These calculated values have been blurred a little, so none is exact

1. wurtzite AlN, complex of Ca substituting for Al and a Ca atom occupying an Al site: approximate HSE06 +1/0 thermodynamic level (from VBM) 0.69 eV